Machine-learning estimates, not calculations

surrogate r²SCAN+rVV10 run on Ir₂Si(001) [Pnma]/CuAu(001) [P4/mmm] junction finished: work of separation = 3.75 J/m²